Estimated by a model fitted to DFT

Calculations on P21/m TaSe3(10-1) on Fm-3m PbS(110) with estimated r²SCAN+rVV10 (remark: this method failed a lab check: work of separation) yield an ideal work of separation of 0.32 J/m^2.